Surrogate-model predictions

At the surrogate r²SCAN level, interstitial Co (Co_i) diffusion in orthorhombic Si2N2O [Cmc21] (orthorhombic, +3 charge state) shows a migration barrier of 0.7 eV.

At the ML-estimated r²SCAN level, interstitial Fe (Fe_i) diffusion in tetragonal tin oxide SnO2 [P42/mnm] (rutile, +3 charge state) shows a migration barrier of 0.61 eV.

At the ML-predicted r²SCAN level, vacancy-mediated Ni diffusion on the C sublattice in cubic SiC [F-43m] (3C, +2 charge state) shows a migration barrier of 5.77 eV.

At the surrogate HSE06 level, interstitial Ge (Ge_i) diffusion in tetragonal titanium oxide TiO2 [P42/mnm] (rutile, +2 charge state) shows a migration barrier of 0.91 eV.

According to ML-estimated r²SCAN, interstitial Cr (Cr_i) diffusion in zinc telluride ZnTe (+1 charge state) has a migration barrier of 0.53 eV.

According to ML-estimated r²SCAN, Se migration by the vacancy mechanism in Mo [Im-3m] (bcc, on Mo's site, paired with a vacancy of Mo) has a migration barrier of 1.58 eV.

According to ML-estimated r²SCAN, vacancy-mediated P diffusion on the Ge sublattice in Ge (-1 charge state) has a migration barrier of 1.52 eV.

According to ML-HSE06, Nb migration by the vacancy mechanism in Sc2O3 [Ia-3] (bixbyite, on Sc's site, paired with a vacancy of Sc, charge -1) has a migration barrier of 3.03 eV.

According to ML-estimated r²SCAN, vacancy-mediated B diffusion on the Zn sublattice in zinc oxide ZnO (-1 charge state) has a migration barrier of 2.03 eV.

At the estimated HSE06 level, interstitial W (W_i) diffusion in cubic zinc sulfide ZnS [F-43m] (zinc-blende, +3 charge state) shows a migration barrier of 1.35 eV.

At the estimated r²SCAN level, interstitial Al (Al_i) diffusion in tetragonal indium gallium arsenide InGaAs2 [P-4m2] (ordered zinc-blende, +1 charge state) shows a migration barrier of 0.97 eV.

At the surrogate r²SCAN level, interstitial N (N_i) diffusion in orthorhombic hafnium oxide HfO2 [Pca21] (polar orthorhombic, +3 charge state) shows a migration barrier of 0.88 eV.

According to ML-r²SCAN, As migration by the vacancy mechanism in GaN [P63mc] (wurtzite, on Ga's site, paired with a vacancy of Ga, charge -1) has a migration barrier of 2.94 eV.

According to surrogate r²SCAN, interstitial Sn (Sn_i) diffusion in cubic yttrium aluminum oxide Y3Al5O12 [Ia-3d] (garnet, neutral) has a migration barrier of 0.71 eV.

According to ML-estimated r²SCAN, vacancy-mediated W diffusion on the Al sublattice in rhombohedral aluminum oxide Al2O3 [R-3c] (corundum, neutral) has a migration barrier of 3.01 eV.

According to estimated HSE06, interstitial Lu (Lu_i) diffusion in monoclinic indium gallium zinc oxide InGaZnO4 [P2/m] (ordered crystalline, +3 charge state) has a migration barrier of 1.53 eV.